Formula	Space group	System	Theory	Remark	Defect formation energy at the valence band maximum (q = 0) [eV]
SnCa$_2$	Pnma, No. 62	Fe on the Ca site, in the growth environment that most promotes this defect	ML-r²SCAN with HSE06 band edges	further charges may be stable	1.60
YBiO3	Pnma	Mn on Bi's site, in the growth that favours it most	ML-r²SCAN with HSE06 band edges	further charges may be stable	1.37
Hg$_2$Cd$_6$BeTe$_9$	Cm, No. 8	Te vacancy, in the growth environment that most promotes this defect	ML-r²SCAN+rVV10 with HSE06 band edges	further charges may be stable	1.48
GaAgGeS$_4$	I$\bar{4}$, No. 82	vanadium on the S site, in the growth environment that most promotes this defect	ML-r²SCAN with HSE06 band edges	further charges may be stable	2.66
KAlTeSe	C2/c	Se on Al's site, in the growth that favours it most	ML-r²SCAN with HSE06 band edges	further charges may be stable	1.96
InAuZr	F$\bar{4}$3m, No. 216	Cr on the In site, in the growth environment that most promotes this defect	ML-r²SCAN with HSE06 band edges	further charges may be stable	1.91
YBaKSi$_2$O$_7$	P2$_1$/c, No. 14	Ra on the Y site, in the growth environment that most promotes this defect	ML-r²SCAN with HSE06 band edges	further charges may be stable	2.56
GaAlO3	Pna21	N on O's site, in the growth that favours it most	ML-r²SCAN with HSE06 band edges	further charges may be stable	2.95
Zn$_2$Si$_2$AsP$_3$	C2, No. 5	Li on the Zn site, in the growth environment that most promotes this defect	ML-r²SCAN with HSE06 band edges	further charges may be stable	1.34
CdMgO$_2$	Cm, No. 8	Cl on the O site, in the growth environment that most promotes this defect	ML-r²SCAN with HSE06 band edges	further charges may be stable	0.93
ScCuSrS$_3$	Cmcm, No. 63	Cu vacancy, in the growth environment that most promotes this defect	ML-r²SCAN with HSE06 band edges	further charges may be stable	0.84
B$_4$Si$_2$O$_7$Se$_3$	I4$_1$/amd, No. 141	Se on the Si site, in the growth environment that most promotes this defect	ML-r²SCAN with HSE06 band edges	further charges may be stable	4.57
InAlO3	C2/m	C on In's site, in the growth that favours it most	ML-r²SCAN with HSE06 band edges	further charges may be stable	3.41
Bi$_2$S$_3$	Pnma, No. 62	N on the S site, in the growth environment that most promotes this defect	ML-r²SCAN+rVV10 with HSE06 band edges	further charges may be stable	3.14
LiAsO$_3$	R$\bar{3}$, No. 148	Ge on the As site, in the growth environment that most promotes this defect	ML-r²SCAN with HSE06 band edges	further charges may be stable	1.82
Ca$_5$Si$_2$As$_6$	Pbam, No. 55	Ca on the Si site, in the growth environment that most promotes this defect	ML-r²SCAN with HSE06 band edges	further charges may be stable	2.05
Al$_2$Sr$_3$S$_6$	C2/c, No. 15	S vacancy, in the growth environment that most promotes this defect	ML-r²SCAN with HSE06 band edges	further charges may be stable	1.66
Mg$_2$SrAs$_2$	P$\bar{3}$m1, No. 164	La on the Sr site, in the growth environment that most promotes this defect	ML-r²SCAN+rVV10 with HSE06 band edges	further charges may be stable	0.49
Sr2CaBN3	P4/mmm	Be on B's site, in the growth that favours it most	ML-r²SCAN with HSE06 band edges	further charges may be stable	0.81
NpAuRbSe$_3$	Cmcm, No. 63	native Np interstitial, in the growth environment that most promotes this defect	ML-r²SCAN+rVV10 with HSE06 band edges	further charges may be stable	3.17
AgLa$_3$SiS$_7$	P6$_3$, No. 173	H interstitial, in the growth environment that most promotes this defect	ML-r²SCAN with HSE06 band edges	further charges may be stable	2.35
Mg4CdS5	I-4m2	Mg on Cd's site, in the growth that favours it most	ML-r²SCAN with HSE06 band edges	further charges may be stable	-0.04
ZnSnP2	I-42d	Al on Sn's site, in the growth that favours it most	ML-r²SCAN with HSE06 band edges	further charges may be stable	0.79
Ag$_2$SrSiSe$_4$	I222, No. 23	Eu on the Sr site, in the growth environment that most promotes this defect	ML-r²SCAN+rVV10 with HSE06 band edges	further charges may be stable	-0.07
Zn2SeS	R3m	interstitial S, in the growth that favours it most	ML-r²SCAN with HSE06 band edges	further charges may be stable	2.40
Al$_4$InSb$_5$	I$\bar{4}$, No. 82	Ge on the Sb site, in the growth environment that most promotes this defect	ML-r²SCAN with HSE06 band edges	further charges may be stable	0.90
Lu$_2$TeO$_6$	Pmm2, No. 25	P on the O site, in the growth environment that most promotes this defect	ML-r²SCAN with HSE06 band edges	further charges may be stable	6.95
InAl2As3	Cc	Si on As's site, in the growth that favours it most	ML-r²SCAN+rVV10 with HSE06 band edges	further charges may be stable	1.49
ScLiS2	Pnma	Sc vacancy, in the growth that favours it most	ML-r²SCAN with HSE06 band edges	further charges may be stable	2.81
Mg2BrCl3	R-3m	S on Cl's site, in the growth that favours it most	ML-r²SCAN+rVV10 with HSE06 band edges	further charges may be stable	1.72
TlErSe2	R-3m	Tl on Er's site, in the growth that favours it most	ML-r²SCAN with HSE06 band edges	further charges may be stable	0.46
Zn$_3$SeS$_2$	Cc, No. 9	P on the S site, in the growth environment that most promotes this defect	ML-r²SCAN with HSE06 band edges	further charges may be stable	1.35